Estimated by a model fitted to DFT

At the ML-predicted r²SCAN+rVV10 level, the I4/mcm Nb5Si3(110)/I4_1/amd Sn(110) interface shows a separation work of 2.97 J/m2.
At the ML-predicted r²SCAN+rVV10 level, the P6/mmm YbSi2(11-20)/Cmcm ScGe(001) interface shows a separation work of 1.57 J/m2.
At the ML-predicted r²SCAN+rVV10 level, the P6_3/mmc V2AlC(0001)/Pm-3m NdZn(100) interface shows a separation work of 3.5 J/m2.
According to ML-predicted r²SCAN+rVV10, the C2/m BiSe2(100)/R3m GeTe(11-20) interface has a separation work of 0.86 J/m2.